Estimated by a model fitted to DFT

* Pd(111) on TaN(10−11) (ε-TaN structure): surrogate r²SCAN+rVV10 (remark: this method has passed no lab check, and failed one on pairs that react) interface separation energy 3.58 J/m^2
* P4/nmm CuMnAs(100) on P63/mmc PdTe(10-11): surrogate r²SCAN+rVV10 work of separation per unit area 1.71 J/m^2
* LiPb(11-20) (R-3m)/BaZnF₄(010) (Cmc2₁) interface: surrogate r²SCAN+rVV10 (remark: this method failed a lab check: work of separation) work of separation per unit area 0.56 J/m^2
* TiSi₂(021) (Cmcm)/CaF₂(110) (Fm-3m) interface: surrogate r²SCAN+rVV10 (remark: this method failed a lab check: work of separation) work of separation per unit area 0.39 J/m^2
* BaO₂(110) (I4/mmm)/InAs(111)A (F-43m) interface: surrogate r²SCAN+rVV10 work of separation per unit area 0.56 J/m^2
* Mo₃B₂(100) (P4/mbm)/PtGe₂(101) (Pnnm) interface: surrogate r²SCAN+rVV10 work of separation per unit area 3.74 J/m^2
* Ce(111) on ZrSiO₄(101) (zircon structure): surrogate r²SCAN+rVV10 (remark: this method failed a lab check: a work of adhesion's change between two substrates) interface separation energy 2.06 J/m^2
* Li(110) on MgWO₄(−111) (wolframite structure): surrogate r²SCAN+rVV10 (remark: this method failed a lab check: a work of adhesion's change between two substrates) interface separation energy 1.68 J/m^2
* YSi₂(10-10) (P6/mmm)/Zr₃Ge(100) (P4₂/n) interface: surrogate r²SCAN+rVV10 work of separation per unit area 3.49 J/m^2
* Mn₂Au(001) (I4/mmm)/OsSi(100) (P2₁3) interface: surrogate r²SCAN+rVV10 (remark: this method failed a lab check: work of separation) work of separation per unit area 4.18 J/m^2
* P6/mmm TaB2(10-11) on P212121 BeO2H2(001): surrogate r²SCAN+rVV10 (remark: this method failed a lab check: work of separation) work of separation per unit area 0.78 J/m^2
* Ba₂NF(0001) (R-3m)/TiO₂(101) (I4₁/amd) interface: surrogate r²SCAN+rVV10 work of separation per unit area 1.12 J/m^2
* P4/nmm InBi(001) on P-3m1 PdTe2(0001): surrogate r²SCAN+rVV10 work of separation per unit area 0.47 J/m^2
* AuSn₄(010) (Ccce)/NdPt₂(111) (Fd-3m) interface: surrogate r²SCAN+rVV10 work of separation per unit area 2.49 J/m^2
* TiC(100) (Fm-3m)/WB(112) (I4₁/amd) interface: surrogate r²SCAN+rVV10 work of separation per unit area 3.75 J/m^2
* La(111) on Mo₂B(101) (CuAl2 structure): surrogate r²SCAN+rVV10 (remark: this method has passed no lab check, and failed one on pairs that react) interface separation energy 3.21 J/m^2
* Fddd RuAl2(111) on Pmn21 Cu2CdSiSe4(010): surrogate r²SCAN+rVV10 work of separation per unit area 1.15 J/m^2
* Cd(0001) on Al-terminated V₂AlC(0001) (211 MAX structure): surrogate r²SCAN+rVV10 (remark: this method has passed no lab check, and failed one on pairs that react) interface separation energy 1.42 J/m^2
* Ac(111) (Fm-3m)/Ti₆O(0001) (P-31c) interface: surrogate r²SCAN+rVV10 work of separation per unit area 2.66 J/m^2
* Ga(001) (Cmce)/NiSi₂(111) (Fm-3m) interface: surrogate r²SCAN+rVV10 work of separation per unit area 1.53 J/m^2
* MgAu(111) (Pm-3m)/Ti₂AlN(0001) (P6₃/mmc) interface: surrogate r²SCAN+rVV10 work of separation per unit area 3.24 J/m^2
* Ni₃N(0001) (P6₃22)/HfMo₂(111) (Fd-3m) interface: surrogate r²SCAN+rVV10 work of separation per unit area 5.26 J/m^2
* P63/mmc V2AlC(0001) on Fm-3m ThP(100): surrogate r²SCAN+rVV10 work of separation per unit area 3.06 J/m^2
* BaMoO₃(100) (Pm-3m)/MgI₂(01-11) (P-3m1) interface: surrogate r²SCAN+rVV10 (remark: this method failed a lab check: work of separation) work of separation per unit area 0.91 J/m^2
* TlCl(100) (Pm-3m)/Ag₂BaS₂(0001) (P-3m1) interface: surrogate r²SCAN+rVV10 work of separation per unit area 0.46 J/m^2
* HfB₂(10-11) (P6/mmm)/SnS₂(0001) (P-3m1) interface: surrogate r²SCAN+rVV10 (remark: this method failed a lab check: work of separation) work of separation per unit area 2.38 J/m^2
* TiSe(10-10) (P6₃/mmc)/MoSi₂(001) (I4/mmm) interface: surrogate r²SCAN+rVV10 work of separation per unit area 1.4 J/m^2
* IrGe₄(0001) (P3₁21)/YbHg(111) (Pm-3m) interface: surrogate r²SCAN+rVV10 work of separation per unit area 2.15 J/m^2
* Ibam Ba2ZnBi2(110) on Fm-3m SrF2(111): surrogate r²SCAN+rVV10 work of separation per unit area 0.25 J/m^2
* Cu(111) (Fm-3m)/AgScSe₂(10-10) (P-3m1) interface: surrogate r²SCAN+rVV10 (remark: this method failed a lab check: work of separation) work of separation per unit area 1.58 J/m^2
* P-62m Pd2Si(0001) on 6H SiC(0001)A: surrogate r²SCAN+rVV10 (remark: this method failed a lab check: work of separation) work of separation per unit area 3.5 J/m^2
* InBi(001) (P4/nmm)/Ti₂AlC(0001) (P6₃/mmc) interface: surrogate r²SCAN+rVV10 work of separation per unit area 2.61 J/m^2